According to ML-r²SCAN, amorphous P₀.₇₃Zn₀.₂₇O₁.₄₇N₀.₄₂ (remark: a learned potential made the glass) has a static dielectric constant of 6.50.
At the ML-r²SCAN level, amorphous Si60Fe34Mg6 oxynitride with 50% N (remark: a learned potential made the glass) shows a static dielectric constant of 9.4.
According to ML-r²SCAN, amorphous Nb₂O₅–HfO₂–ZrO₂ (31.6 mol% Nb₂O₅, 59.2 mol% HfO₂, 9.2 mol% ZrO₂) (remark: a learned potential made the glass) has a static dielectric constant of 20.6.
According to ML-r²SCAN, amorphous Mg₀.₅₄Ti₀.₄₆O₁.₀₃N₀.₂₉ (remark: a learned potential made the glass) has a static dielectric constant of 19.6.
At the ML-r²SCAN level, amorphous As₃₈Se₃₇Si₂₀P₅ (remark: a learned potential made the glass) shows a static dielectric constant of 9.0.
According to ML-r²SCAN, amorphous Se₅₈Ga₂₂Te₂₀ (remark: a learned potential made the glass) has a static dielectric constant of 17.0.
According to ML-r²SCAN, amorphous HfO₂–WO₃ (69 mol% HfO₂, 31 mol% WO₃) (remark: a learned potential made the glass) has a static dielectric constant of 15.2.
At the ML-r²SCAN level, amorphous Ge₅₀Se₂₈Mo₂₂ (remark: a learned potential made the glass) shows a static dielectric constant of 20.5.
According to ML-r²SCAN, amorphous La67Zr18Al15 oxide (remark: a learned potential made the glass) has a static dielectric constant of 23.6.
According to ML-r²SCAN, amorphous SiO₂–Al₂O₃–BaO–B₂O₃ (47.4 mol% SiO₂, 17.9 mol% Al₂O₃, 24.4 mol% BaO, 10.3 mol% B₂O₃) (remark: a learned potential made the glass) has a static dielectric constant of 7.03.
At the ML-r²SCAN level, amorphous Ga₀.₇₈Al₀.₂₂O₀.₅₇N₀.₆₂ (remark: a learned potential made the glass) shows a static dielectric constant of 11.8.
According to ML-r²SCAN, amorphous La₀.₃₃Al₀.₂₅Hf₀.₂₃Zr₀.₁₉O₁.₅₆N₀.₁ (remark: a learned potential made the glass) has a static dielectric constant of 19.9.
According to ML-r²SCAN, amorphous Si66Pd18P16 oxide (remark: a learned potential made the glass) has a static dielectric constant of 5.08.
According to ML-r²SCAN, amorphous Si₇₆Ge₁₁Te₁₀As₃ (remark: a learned potential made the glass) has a static dielectric constant of 15.4.
At the ML-r²SCAN level, amorphous Zn65Si22Ga13 oxide (remark: a learned potential made the glass) shows a static dielectric constant of 10.1.
According to ML-r²SCAN, amorphous As30Lu43Se27 (remark: a learned potential made the glass) has a static dielectric constant of 16.9.
According to ML-r²SCAN, amorphous In₂O₃–TiO₂–ZrO₂ (32.5 mol% In₂O₃, 37.1 mol% TiO₂, 30.5 mol% ZrO₂) (remark: a learned potential made the glass) has a static dielectric constant of 21.0.
At the ML-r²SCAN level, amorphous Y₂O₃–ZnO–La₂O₃ (52.9 mol% Y₂O₃, 34.7 mol% ZnO, 12.4 mol% La₂O₃) (remark: a learned potential made the glass) shows a static dielectric constant of 19.1.
At the ML-r²SCAN level, amorphous Y73Se21Si6 oxide (remark: a learned potential made the glass) shows a static dielectric constant of 16.1.
According to ML-r²SCAN, amorphous SnO₂–GeO₂–Ga₂O₃–ZnO (50.8 mol% SnO₂, 40.2 mol% GeO₂, 5.8 mol% Ga₂O₃, 3.2 mol% ZnO) (remark: a learned potential made the glass) has a static dielectric constant of 11.8.
At the ML-r²SCAN level, amorphous Al52Ir48 oxide (remark: a learned potential made the glass) shows a static dielectric constant of 11.3.
At the ML-r²SCAN level, amorphous Nb₀.₈₁Sn₀.₁₉O₀.₆₈N₁.₁₅ (remark: a learned potential made the glass) shows a static dielectric constant of 31.0.
At the ML-r²SCAN level, amorphous WO₃–HfO₂ (63 mol% WO₃, 37 mol% HfO₂) (remark: a learned potential made the glass) shows a static dielectric constant of 11.3.
At the ML-r²SCAN level, amorphous Ge23As77 (remark: a learned potential made the glass) shows a static dielectric constant of 16.4.
At the ML-r²SCAN level, amorphous Al51Si22P21Mo6 oxide (remark: a learned potential made the glass) shows a static dielectric constant of 5.83.
At the ML-r²SCAN level, amorphous B₀.₈₇In₀.₁₃O₀.₁₆N₀.₈₉ (remark: a learned potential made the glass) shows a static dielectric constant of 7.8.
At the ML-r²SCAN level, amorphous La₂O₃–Ta₂O₅–TiO₂ (40.5 mol% La₂O₃, 31.9 mol% Ta₂O₅, 27.6 mol% TiO₂) (remark: a learned potential made the glass) shows a static dielectric constant of 22.0.
According to ML-r²SCAN, amorphous Hf39La32Al29 oxide (remark: a learned potential made the glass) has a static dielectric constant of 18.3.
At the ML-r²SCAN level, amorphous Si₀.₅₈Al₀.₄₂O₁.₀₉N₀.₄₇ (remark: a learned potential made the glass) shows a static dielectric constant of 7.07.
According to ML-r²SCAN, amorphous Te42Pb29Ti15Al14 oxide (remark: a learned potential made the glass) has a static dielectric constant of 19.1.
At the ML-r²SCAN level, amorphous SnO₂–Al₂O₃–ZnO (63.4 mol% SnO₂, 22 mol% Al₂O₃, 14.6 mol% ZnO) (remark: a learned potential made the glass) shows a static dielectric constant of 12.7.
According to ML-r²SCAN, amorphous Ge₄₄B₂₅S₂₃Te₈ (remark: a learned potential made the glass) has a static dielectric constant of 17.8.